Ti6Al5Ga16Co3Ir7 (P3m1) by ML-DFT-r2SCAN -> bulk modulus K 159 GPa
AlP0.5625Sb0.4375/AlAs on a (110) ZnSe substrate by ML-HSE06 with spin–orbit coupling (remark: this method failed a lab check) -> conduction-band edge of AlAs above that of AlP0.5625Sb0.4375 0.22 eV
GaAs0.6875Sb0.3125/AlAs on a (001) In0.3125Al0.6875P substrate by ML-HSE06 with spin–orbit coupling (remark: this method failed a lab check) -> valence-band edge of GaAs0.6875Sb0.3125 above that of AlAs 1.11 eV
KBiCaF6 (P3) by ML-DFT-HSE06 -> estimated E_gap 6.70 eV
Fr2SrF4 (Pbam) by ML-DFT-r2SCAN -> heat of formation -3.37 eV per atom
palladium (Pd), dilute V impurity by ML-DFT-r2SCAN -> heat of solution ΔH_sol from the pure element -1.54 eV
Hf8Si7Se9 (P-4m2), (111) face by ML-r2SCAN+rVV10 -> work function Φ 4.29 eV
a-Ti0.67Lu0.14Si0.13In0.06Ox by ML-DFT-r2SCAN (remark: a learned potential made the glass) -> static dielectric constant ε0 20.8
NbPd6 (R-3m) by ML-DFT-r2SCAN -> bulk modulus K 192 GPa
Sr2NbN3 (C2/c), native Nb interstitial by ML-DFT-HSE06 (remark: further charges may be stable) -> (0/−1) thermodynamic transition level above the valence band edge 2.70 eV
copper zinc silicon sulfide (Cu2ZnSiS4) (I-42m) by ML-DFT-r2SCAN -> optical dielectric constant 6.75
I41/amd YSi2(001) on Imma Zn2SnO4(001) [spinel (100)] by ML-r2SCAN+rVV10 with HSE06 band edges (remark: this method failed a lab check) -> ΦBn -0.10 eV
KTaSe3 (Pnma) by ML-DFT-r2SCAN -> estimated E_gap 0.48 eV
K4P4O12·2H2O (P-1) by ML-DFT-r2SCAN -> bulk modulus K 25.4 GPa
Y2CuBi4Al3 (P-4m2) by ML-DFT-r2SCAN -> estimated E_gap 0.00 eV
C8H6O6Th (P-1) by ML-r2SCAN+rVV10 -> me* 7.4 m_e